| formula | space group | case | theory | remark | result |
|---|---|---|---|---|---|
| monolayer SnS2 on Zn(10-10) | - | - | ML-r²SCAN+rVV10 | - | unrelaxed separation energy per unit area 0.54 J/m² |
| As12H30ICl6NaO6 | R-3 | - | ML-r²SCAN+rVV10 | - | m_h* 10.9 mₑ |
| VAs | Cmcm | As and V on each other's sites, charge: 0 | ML-r2SCAN meta-GGA | - | antisite pair formation energy (nearby sites) 6.10 eV |
| beryllium polyphosphate | C2/c | native oxygen interstitial | ML-HSE06 hybrid DFT | further charges may be stable | transition level ε(0/+) measured from the VBM 1.66 eV |
| EuBa₃(CN)₆·3H₂O (10-10) surface | P6₃/mcm | - | ML-r²SCAN+rVV10 | - | surface energy γ 0.47 J/m² |
| Sn₂Ga₂SrO₈ | P2₁/c | gallium antisite on the strontium site | ML-HSE06 hybrid DFT | further charges may be stable | acceptor ionization energy (-/0) 3.04 eV |
| Pt₂Zn₃Al₆MgCa₂ | P4/mbm | - | ML-r2SCAN meta-GGA | - | ħω_p 4.60 eV |
| Ga₂Pd₂O₇ | Fd-3m | - | ML-HSE06 hybrid DFT | - | predicted energy gap 3.06 eV |
| ScPSe₃S | P-1 | - | ML-HSE06 hybrid DFT | - | predicted energy gap 1.95 eV |
| melt-quenched amorphous Se-Ge-Sb-Te (18 at.% Ge, 9 at.% Sb and 5 at.% Te, balance Se) | - | - | an ML model of a learned potential | - | density 4.36 g cm⁻³ |
| melt-quenched amorphous Si-Y-O (cation ratio Si:Y = 86:14) | - | - | ML-r2SCAN meta-GGA | a learned potential made the glass | energy of formation -3.02 eV atom⁻¹ |
| Ti₃Hf₂N₅ | R-3m | - | ML-r2SCAN meta-GGA | - | electrical resistivity at 300 K 29.5 μΩ·cm |